A fitted model's guesses for materials that may not exist

| crystal | space group | case | theory | surface energy γ [J/m2] |
|---|---|---|---|---|
| La2Rh2In(2 0 1) surface | P4/mbm | - | ML-DFT (r2SCAN) | 0.88 |
| Nb3Mg2Cr | P-3m1 | (0001) surface | ML-r2SCAN+rVV10 | 1.50 |
| HfZr2Te6O18 | P21/c | (141) surface | ML-DFT (r2SCAN) | 0.62 |
| MgScN | P42/mmc | (001) surface | ML-DFT (r2SCAN) | 1.05 |
| Sr2La5O3N4 | I4/mmm | (001) surface | ML-r2SCAN+rVV10 | 0.69 |
| Ba2ZnP2(1 2 3) surface | Ibam | - | ML-r2SCAN+rVV10 | 0.62 |
| Sc2FeGePt2 | Cmmm | (010) surface | ML-r2SCAN+rVV10 | 1.74 |
| CuHgBe2GaTe5(0 0 1) surface | C2 | - | ML-r2SCAN+rVV10 | 0.53 |
| CsAsF6(2 2 1) surface | Fm-3m | - | ML-DFT (r2SCAN) | 0.09 |
| Li3Y3(BSe3)4(10-10) surface | P63mc | - | ML-r2SCAN+rVV10 | 0.50 |
| Nb2W(2 1 1) surface | I4/mmm | - | ML-DFT (r2SCAN) | 2.91 |
| Ga2Ge7(1 5 0) surface | Cmc21 | - | ML-DFT (r2SCAN) | 0.96 |